Crystal	Symmetry	Functional	ρ_calc [g cm⁻³]
Cu3W3N	Fd-3m	ML-r2SCAN	15